# Approximate values from a learned model

[ML-r2SCAN+rVV10 with HSE06 band edges] InSe(0001) [P6̄m2] covered by Mn₂Au(110) (remark: this method failed a lab check): electron barrier = -0.04 eV
[ML-r2SCAN+rVV10 with HSE06 band edges] TlF(100) covered by Pd₄S(100) (remark: this method failed a lab check): electron barrier = 1.23 eV
[ML-r2SCAN+rVV10 with HSE06 band edges] orthorhombic BiVO₄(010) covered by TiGe₂(010) (remark: this method failed a lab check): electron barrier = 0.38 eV
[ML-r2SCAN+rVV10 with HSE06 band edges] RuP₂(010) covered by MnIr(110) (remark: this method failed a lab check): electron barrier = 0.02 eV
[ML-r2SCAN+rVV10 with HSE06 band edges] Bi₂MoO₆(110) covered by ScAl₃(110) (remark: this method failed a lab check): electron barrier = 0.04 eV
[ML-r2SCAN+rVV10 with HSE06 band edges] P63/mmc AuSn(10-10) on I4/mcm KN3(112) (remark: this method failed a lab check): electron barrier = 2.97 eV
[ML-r2SCAN+rVV10 with HSE06 band edges] C2/m CuAl(10-1) on P4/nmm LaCuOSe(101), fit 2 (remark: this method failed a lab check): electron barrier = 1.31 eV
[ML-r2SCAN+rVV10 with HSE06 band edges] Pm-3m SrTl(110) on P6322 CaTa4O11(11-22) (remark: this method failed a lab check): electron barrier = 0.72 eV
[ML-r2SCAN+rVV10 with HSE06 band edges] GaSb(110) covered by HfMo₂(111) (remark: this method failed a lab check): electron barrier = 0.41 eV
[ML-r2SCAN+rVV10 with HSE06 band edges] RbTbSe₂(101̄4) covered by Cr₃C₂(101) (remark: this method failed a lab check; 4f levels left out): electron barrier = 0.61 eV
[ML-r2SCAN+rVV10 with HSE06 band edges] TbVO₄(110) covered by Ti(101̄0) (remark: this method failed a lab check; 4f levels left out): electron barrier = 0.38 eV
[ML-r2SCAN+rVV10 with HSE06 band edges] AlF₃(101̄4) covered by TaC(100) (remark: this method failed a lab check): electron barrier = 2.38 eV